Surrogate-model predictions for known or invented materials (not calculations)

ML-r2SCAN run on C10H22N2O (10-1) (space group #15), from the bulk band edges finished: valence band maximum below the vacuum level = 5.3 eV
ML-r2SCAN run on Mg2Ta2O7 (space group P21/c), (011) surface, from the bulk band edges finished: valence band maximum below the vacuum level = 7.0 eV
ML-r2SCAN run on Ac2Si3O9 (space group C2/m), (010) surface, from the bulk band edges finished: valence band maximum below the vacuum level = 6.5 eV
ML-HSE06 run on YCrO4 (112) (space group #63), from the bulk band edges finished: valence band maximum below the vacuum level = 6.8 eV
ML-r2SCAN run on Dy2O2(SiN2) (space group #164), (10-10) face, from the bulk band edges (remark: 4f levels left out) finished: valence band maximum below the vacuum level = 4.5 eV
ML-HSE06 run on LuMoO4Br (001) (space group #12), from the bulk band edges finished: valence band maximum below the vacuum level = 8.2 eV
ML-r²SCAN+rVV10 run on MgSe2 (101) (space group #58), from the bulk band edges finished: valence band maximum below the vacuum level = 5.6 eV
ML-r2SCAN run on Rb3Bi(PO4)2 (0001) (space group #164), from the bulk band edges finished: valence band maximum below the vacuum level = 4.9 eV
ML-HSE06 run on Sr2ZnAs2 (130) (space group #36), from the bulk band edges finished: valence band maximum below the vacuum level = 3.3 eV
ML-HSE06 run on LiCaYS3 (001) (space group #12), from the bulk band edges finished: valence band maximum below the vacuum level = 5.2 eV
ML-r2SCAN run on LiAg3O2 (010) (space group #72), from the bulk band edges finished: valence band maximum below the vacuum level = 5.1 eV
ML-r2SCAN run on NaInP2Se6 (110) (space group #43), from the bulk band edges finished: valence band maximum below the vacuum level = 6.2 eV
ML-HSE06 run on Lu3ScO6 (space group R-3), (0001) surface, from the bulk band edges finished: valence band maximum below the vacuum level = 5.2 eV
ML-HSE06 run on BeSe (0001) (space group #160), from the bulk band edges finished: valence band maximum below the vacuum level = 6.6 eV
ML-HSE06 run on C4H12AlF5N10 (space group Fdd2), (132) surface, from the bulk band edges finished: valence band maximum below the vacuum level = 7.6 eV
ML-HSE06 run on PrAgSe2 (space group P21/c), (010) surface, from the bulk band edges (remark: 4f levels left out) finished: valence band maximum below the vacuum level = 5.5 eV
ML-HSE06 run on PdSe2O7 (100) (space group #14), from the bulk band edges finished: valence band maximum below the vacuum level = 9.1 eV
ML-r2SCAN run on Ba6Ga7Pb3O21 (100) (space group #8), from the bulk band edges finished: valence band maximum below the vacuum level = 4.8 eV
ML-HSE06 run on InTm2N3 (space group Cmc21), (310) surface, from the bulk band edges (remark: 4f levels left out) finished: valence band maximum below the vacuum level = 4.6 eV
ML-HSE06 run on MgH2 (001) (space group #62), from the bulk band edges finished: valence band maximum below the vacuum level = 6.4 eV
ML-r2SCAN run on Co2MnFeS4 (space group I-4), (110) surface, from the bulk band edges finished: valence band maximum below the vacuum level = 5.7 eV
ML-r2SCAN run on GdSF (100) (space group #129), from the bulk band edges finished: valence band maximum below the vacuum level = 5.8 eV
ML-r²SCAN+U run on Mg3CdRu2O9 (010) (space group #63), from the bulk band edges finished: valence band maximum below the vacuum level = 6.1 eV
ML-HSE06 run on ordered AgIn0.5Al0.5O2 (10-10) (space group #164), from the bulk band edges finished: valence band maximum below the vacuum level = 6.3 eV